Estimated by a model fitted to DFT

| compound | functional | work of separation (WoS) [J/m^2] |
|---|---|---|
| film of YCo5(10-10) on LaMg(100) | surrogate r2SCAN+rVV10 | 3.44 |